Compound & Symmetry & System & Method & Remark & Result \\
\hline
monoclinic MnSnS2 & P21/c, monoclinic & (100) facet, from the bulk band edges & ML-HSE06 & - & E_vac − E_VBM 5.11 eV \\
hexagonal AuSn(0001)/cubic PbS(100) Schottky contact & - & - & ML-r2SCAN+rVV10 with HSE06 band edges & this method failed a lab check & barrier height ΦBn -0.10 eV \\
La0.97Zr0.03O1.218N0.198 glass & - & - & ML-r2SCAN+rVV10 & a learned potential made the glass & formation energy per atom -3.29 eV per atom \\
orthorhombic Be2GaGeF3 & Pmm2, orthorhombic & (010) facet & ML-r2SCAN & - & surface energy per unit area 0.29 J m⁻² \\
V6MnGa & Pm-3 & - & ML-r2SCAN, quasi-harmonic to first order & - & average linear CTE at 300 K (r2SCAN) 8.1 ×10⁻⁶ K⁻¹ \\
rhombohedral La8NiIr3Au4 & R-3m, rhombohedral & Ir–Au antisite pair, charge: 0 & ML-r2SCAN & - & ΔE for site exchange of a nearby atom pair -0.06 eV \\
Sr0.5Pb0.5TiO3/Sr0.5Ca0.5Sn0.5Ti0.5O3 heterostructure on SrTiO3(001) & - & - & an ML model of a dielectric-dependent hybrid + spin-orbit coupling & this method failed a lab check & CBM of the second layer relative to the first layer 1.20 eV \\
Re deposited on Si(001), with interfacial Cl & - & - & ML-r2SCAN with HSE06 band edges & this method failed a lab check & barrier height ΦBn 0.52 eV \\